ML estimates for real and hypothetical materials (not calculations)

Compound & Symmetry & Method & Modulus of elasticity in shear [GPa] \\
\hline
hexagonal MgZr$_3$ & P6$_3$/mmc, #194 & ML-DFT-r2SCAN & 37.8 \\